ML estimates for known or invented materials (not simulated directly):

[ML-r²SCAN with HSE06 band edges] CuTiVO6 (#4), O_i defect, in the growth that favours it most (remark: further charges may be stable): formation energy with Fermi level in mid gap = 2.22 eV
[ML-r2SCAN] C10H10BrO5P (#2): mean lattice thermal conductivity with one isotope of each element at 300 K by the Boltzmann equation in r2SCAN = 1.38 W/(m K)
[ML-r²SCAN+rVV10] single-layer MoSSe (S side down)/NbSe2: unrelaxed work of separation = 0.31 J/m²
[ML-r²SCAN+rVV10] CaGa2SnN4 (#121): shear modulus = 50 GPa
[ML-r²SCAN+rVV10 with HSE06 band edges] BaTeS3 (#62), H_i defect, in the growth that favours it most (remark: further charges may be stable): formation energy with Fermi level in mid gap = 1.15 eV
[ML-r²SCAN+rVV10] cubic Au(111) with a cubic PrB6(111) overlayer (remark: this method failed a lab check): work of separation = 1.82 J/m²
[ML-r²SCAN+rVV10] CaO (#225), V_O (q = 0) defect, O-rich: defect formation energy = 7.32 eV
[ML-r²SCAN+rVV10 with HSE06 band edges] Hf-terminated SrHfO3(010) with a Co(0001) overlayer: electron barrier = 2.58 eV
[ML-r2SCAN] Ba(NH2)2 (#14): bulk modulus = 23.7 GPa
[ML-r²SCAN+rVV10 with HSE06 band edges] Ti(0001) on SiO2(101) (α-cristobalite structure): electron barrier = 2.98 eV
[ML-r²SCAN+D3] melt-quenched amorphous Ge7S8Si45Te40 (remark: a learned potential made the glass): predicted gap without tail states = 1.37 eV
[ML-r²SCAN with HSE06 band edges] CaZrSi2O7 (C2), N on O's site (remark: further charges may be stable): transition level above valence band (0/-1) = 2.51 eV
[ML-r²SCAN+rVV10] melt-quenched amorphous In0.65Y0.18Ge0.17O1.585 (remark: a learned potential made the glass): formation energy = -2.14 eV/atom
[ML-r2SCAN] Ti2BeNi3 (#62), (101) surface plane: surface energy = 2.31 J/m²
[ML-r2SCAN] a-Co59W22Zr19 (remark: a learned potential made the glass): density = 11.02 g/cm³
[ML-r²SCAN+U] Ag3Fe5O12 (#142): shear modulus = 53 GPa
[ML-r²SCAN+rVV10] melt-quenched amorphous Sb29Se63Zr8 (remark: a learned potential made the glass): density = 5.12 g/cm³
[ML-r2SCAN] VIrLa4 (#65): energy of formation = -0.25 eV per atom
[ML-HSE06] Ca3H5F (#63): predicted band gap = 3.13 eV
[an ML model of the study of a defect (r²SCAN+rVV10, against HSE06's band edges)] C12H14N2O (#4), F_i defect (remark: further charges may be stable): defect's formation energy in mid-gap, under the growth that favours it = 1.70 eV
[ML-r2SCAN] YMgGe (#62), (101) surface plane: work function = 3.15 eV
[ML-r²SCAN+D3] amorphous As23S57Se20 (remark: a learned potential made the glass): predicted gap without tail states = 1.96 eV
[ML-r²SCAN+rVV10 with HSE06 band edges] monolayer Bi2Se3 on Os(0001) (remark: this method failed a lab check): electron barrier = -0.65 eV
[ML-r²SCAN+rVV10] melt-quenched amorphous Al0.57B0.35Zr0.08O1.54 (remark: a learned potential made the glass): density = 3.02 g/cm³
[ML-r2SCAN] crystalline WNb gate electrode on a-HfO2 (remark: a learned potential made the glass): unrelaxed work of separation = 2.98 J/m²
[ML-HSE06] MgCdZnAsP (#156), V_P defect (remark: further charges may be stable): transition level above valence band (+1/0) = 0.75 eV
[ML-r²SCAN+rVV10] ErAgTe2 (P-421m), neutral Te vacancy, Te-rich: defect formation energy = 2.94 eV
[ML-r²SCAN+rVV10] amorphous Zr38La32Hf19Ta11 oxide (remark: a learned potential made the glass): Young's modulus = 112 GPa
[ML-r²SCAN with HSE06's shift] amorphous Mo80W20 oxynitride with 34% N (remark: a learned potential made the glass; this method failed a lab check): predicted Tauc gap = 3.07 eV
[ML-PBEsol] Zr24Ti4Bi7Pb (P-62m): energy of formation = -0.29 eV per atom
[ML-r2SCAN] La2GeS (#141), (001) surface plane: adsorption energy of N by r2SCAN = -0.48 eV
[ML-r2SCAN] RbK(O2)2 (#12), (20-1) surface plane: surface energy = 0.20 J/m²